Estimates, from a fitted model

The ML-estimated average volume per atom of FeU2As2, for what it's worth, is 19.20 Å³.